Formula & Symmetry & Functional & ε$_2$^inter(0.75 eV) \\
\hline
CuFeGe$_2$Sr & I-4m2, tetragonal & ML-DFT-r2SCAN & 23.8 \\
Ge$_3$Nb$_4$ScSr$_2$ & P-4m2, tetragonal & ML-DFT-r2SCAN & 31.1 \\
N$_{11}$Na$_2$Ta$_3$W$_5$Zn & R-3m, rhombohedral & ML-r2SCAN+rVV10 & 5.6 \\
Al$_3$AuBa$_2$Ga$_4$ & P-4m2, tetragonal & ML-DFT-r2SCAN & 37.9 \\
AgLu$_2$Zn$_3$ & P-43m, cubic & ML-DFT-r2SCAN & 52 \\
CrNb$_3$RuTa$_3$Ti$_4$ & P-6m2, hexagonal & ML-DFT-r2SCAN & 64 \\
Cu$_2$GaPd$_2$ & Ibam, orthorhombic & ML-DFT-r2SCAN & 41.7 \\
InLa$_2$Ru$_2$ & I4$_1$/a, tetragonal & ML-DFT-r2SCAN & 37.9 \\